Estimated by a model fitted to DFT

surrogate r2SCAN+rVV10 run on HfN (100) on a NbP (101) substrate finished: work of separation per unit area = 2.8 J/m²
surrogate r2SCAN+rVV10 run on LaSeF (10-12) on a LiI (111) substrate finished: work of separation per unit area = 0.8 J/m²
surrogate r2SCAN+rVV10 run on Ta3Al2C (100) on a Ba2ZnSb2 (010) substrate (remark: this method failed a lab check: work of separation) finished: work of separation per unit area = 1.8 J/m²
surrogate r2SCAN+rVV10 run on P-6m2 NbN(10-10) on P6/mmm YSi2(10-11) finished: work of separation per unit area = 1.8 J/m²